Rough figures, taken from calculations and perturbed at random.

With approximate DFT (r2SCAN), the lowest energy found relative to the nearest-neighbour configuration for defects 3.3 Å apart in charge state -3 for C on N's site next to Mg on Si's site in beta-Si3N4 (P63/m) (remark: C_N–Mg_Si can rearrange into a lower defect) is -1.4 eV.
With the approximate DFT (r2SCAN) functional, the (−/2−) thermodynamic transition level above the valence band edge for the Sb–vacancy pair in diamond cubic Si (Fd$\bar{3}$m, No. 227) works out to about 0.88 eV.
Going by approximate r2SCAN+rVV10 with HSE06 band edges, the E$_{v}$(MgAl$_{2}$Se$_{4}$) - E$_{v}$(arsenene) for an arsenene/MgAl$_{2}$Se$_{4}$ heterobilayer (remark: this method failed a lab check: barrier for holes) should be 0.1 eV.
If approximate r2SCAN with HSE06 band edges is used for TiPt$_{8}$ on InAlAs$_{2}$ (001) (remark: this method failed its lab check), the resulting electron injection barrier is 0.84 eV.
